Approximate values from a learned model for materials that may not exist (not simulated directly):

When Cu4O(PO4)2 (Pnma) (at 300 K) is calculated with ML-DFT (r2SCAN), the percentage contribution of four-phonon processes to the scattering of heat-carrying phonons is 25.6.

We ran ML-r2SCAN+rVV10 on InAl5N8 (P-42m) (at 300 K) and found that its percentage contribution of four-phonon processes to the scattering of heat-carrying phonons is 3.89.